compound  space group  method  remark  result
amorphous C46Sb28S26  -  ML-r2SCAN+rVV10  a learned potential made the glass  mass density 4.33 g/cm3
HgPu(PO4)2  Pmn2_1  ML-r2SCAN  -  hole effective mass mh* 5.9 mₑ